| compound | space group | system | functional | ΔE for site exchange of a nearby atom pair [eV] |
|---|---|---|---|---|
| V4P3 | Cmcm | P and V on each other's sites, charge: 0 | ML-r²SCAN | 4.97 |
| GaB$_{26}$As$_{27}$ | I$\bar{4}$m2 | one gallium and one arsenic atom with their lattice sites swapped, charge: 0 | ML-r2SCAN+rVV10 | 2.14 |